Estimated by a model fitted to DFT

| Formula | Theory | W$_{sep}$ [J/m^2] |
|---|---|---|
| AuSn$_{4}$(010) [Ccce] on a PaAs$_{2}$(001) [P4/nmm] substrate | surrogate r²SCAN+rVV10 | 0.96 |